Neural-network predictions (not calculations).

crystalline HfLu on amorphous HfO2
functional: ML-r²SCAN
remark: a learned potential made the glass
ideal work of separation with unrelaxed surfaces: 4.4 J m⁻²

MgPtC4N4 [P42/mcm]
functional: ML-r²SCAN+rVV10
predicted bandgap energy: 4.1 eV

C2H5Cd2N5O8Se2 [P-1]
functional: ML-r²SCAN+rVV10
hole effective mass: 9 m_0

SnCu2Rh5 [I4/mmm]
functional: ML-r²SCAN
E_f: -0.1 eV atom⁻¹

LuSe3 in bilayer form
functional: ML-r²SCAN+rVV10
remark: this method failed a lab check
separation work: 0.39 J m⁻²

Pd24Cu3CrY4 [P4/mmm]
functional: ML-r²SCAN
shear modulus μ: 48 GPa

PbBi2Se4 in bilayer form
functional: ML-r²SCAN+rVV10
remark: this method failed a lab check
separation work: 0.29 J m⁻²

AgLi5As2 (1 0 2) [I-42d], from the bulk band edges
functional: ML-r²SCAN+rVV10
ionization potential (IP): 3.6 eV

SnTaV3O12 [C2]
functional: ML-r²SCAN
shear modulus μ: 34 GPa

a-Te0.58Ge0.28Se0.09Sb0.05
functional: an ML model of a learned potential
density (d): 5.3 g/cm^3

Na2GeS3 [Cmc21], (111) surface
functional: ML-r²SCAN+rVV10
ionization potential (IP): 5.4 eV

GaMnHf2 [P4/mmm]
functional: ML-r²SCAN
incompressibility: 148 GPa